Predictions of a model fitted to DFT for possibly hypothetical materials (not first-principles results).

a-Al23Sb7Se35S35 by an ML model of a learned potential → mass per unit volume 3.45 g/cc
a-Si0.52Y0.48O1.032N0.486 by an ML model of a learned potential → mass per unit volume 4.06 g/cc
a-(Al2O3)0.609(Ta2O5)0.209(TiO2)0.182 by an ML model of a learned potential → mass per unit volume 4.45 g/cc
a-(SiO2)0.851(Y2O3)0.121(Al2O3)0.029 by an ML model of a learned potential → mass per unit volume 2.81 g/cc
a-Ga9Sb38Se53 by an ML model of a learned potential → mass per unit volume 5.24 g/cc
amorphous La46Si43Ti11 oxide by an ML model of a learned potential → mass per unit volume 4.53 g/cc
amorphous Sb90Y10 oxide by an ML model of a learned potential → mass per unit volume 4.46 g/cc
a-Ge4As36Se53S7 by an ML model of a learned potential → mass per unit volume 4.07 g/cc